{"formula": "Si0.625Ge0.375/Hg0.625Zn0.375S on Si0.03125Ge0.96875(001)", "xc": "ML-HSE06 with spin–orbit coupling", "remark": "this method failed a lab check", "conduction band offset (Hg0.625Zn0.375S relative to Si0.625Ge0.375) [eV]": -0.50}